Properties predicted by machine learning for materials that may not exist

Sr3BiPb (P6_3/mcm, hexagonal) was studied in ML-DFT-r2SCAN, where its elastic constant (C11) equals 52 GPa.

Within ML-DFT-r2SCAN, OsAs2P2 (P2_1/c, monoclinic) is found to have an elastic constant (C11) of 285 GPa.

Mg8Ru2Pt (C2/m) was studied in ML-DFT-r2SCAN, where its elastic constant (C11) equals 121 GPa.

Hf2GaCrO8 (Cmmm, orthorhombic) was studied in ML-DFT-r2SCAN, where its elastic constant (C11) equals 473 GPa.

Cu7ZnF12 (R-3, rhombohedral) was studied in ML-DFT-r2SCAN, where its elastic constant (C11) equals 70 GPa.

Within ML-r²SCAN+rVV10, BaPbHgO2Br2 (Cm, monoclinic) is found to have an elastic constant (C11) of 64 GPa.

Na11Y10Ga3NiRh9 (C2/m, monoclinic) was studied in ML-DFT-r2SCAN, where its elastic constant (C11) equals 68 GPa.

Zn7Ga (Fm-3m) was studied in ML-DFT-r2SCAN, where its elastic constant (C11) equals 98 GPa.

Within ML-DFT-r2SCAN, Y2MgGe2 (Cmmm, orthorhombic) is found to have an elastic constant (C11) of 135 GPa.

Ta6TiInO12 (I4/mmm, tetragonal) was studied in ML-DFT-r2SCAN, where its elastic constant (C11) equals 374 GPa.

BaAu2Ga3 (Pm-3m, cubic) was studied in ML-DFT-r2SCAN, where its elastic constant (C11) equals 103 GPa.

La2CoNiN (P4/mmm, tetragonal) was studied in ML-DFT-r2SCAN, where its elastic constant (C11) equals 174 GPa.

Within ML-DFT-r2SCAN, Ni2SnGe (Pbcm, orthorhombic) is found to have an elastic constant (C11) of 198 GPa.

C7H3OBrF2 (P-1) was studied in ML-r²SCAN+rVV10, where its elastic constant (C11) equals 20 GPa.

Within ML-DFT-r2SCAN, Ti18Cr3Bi3Sb2 (P-4m2, tetragonal) is found to have an elastic constant (C11) of 189 GPa.

Within ML-r²SCAN+rVV10, C10H18Cu3N4O16V4 (P-1, triclinic) is found to have an elastic constant (C11) of 61 GPa.

GaCuO (R-3m) was studied in ML-DFT-r2SCAN, where its elastic constant (C11) equals 202 GPa.

Within ML-DFT-r2SCAN, Ba3Pd4Ge4 (Immm) is found to have an elastic constant (C11) of 102 GPa.

TiNb2Te4 (C2/m, monoclinic) was studied in ML-DFT-r2SCAN, where its elastic constant (C11) equals 110 GPa.

Nb2NiSi2 (C2/m, monoclinic) was studied in ML-DFT-r2SCAN, where its elastic constant (C11) equals 352 GPa.

Ra9RhAu2N9 (C222, orthorhombic) was studied in ML-DFT-r2SCAN, where its elastic constant (C11) equals 90 GPa.

Within ML-DFT-r2SCAN, Mg2ZnGa (P4/mmm, tetragonal) is found to have an elastic constant (C11) of 81 GPa.

Within ML-DFT-r2SCAN, ErAgSn (P6_3mc, hexagonal) is found to have an elastic constant (C11) of 154 GPa.

Within ML-DFT-r2SCAN, Ca24Ti4Cu3Sn2 (C2/m, monoclinic) is found to have an elastic constant (C11) of 47 GPa.